Estimates, from a fitted model

Likewise, Cs2AgBiBr4.86I1.14 possesses an ML-estimated direct bandgap of 2.68 eV.
Table 1. Selected properties of MgO₈P₂Sr₂. ML-estimated direct energy gap: 7.34 eV
Panel (b): Mg3AsP, room-temperature ML-estimated minimum direct gap 1.99 electronvolts.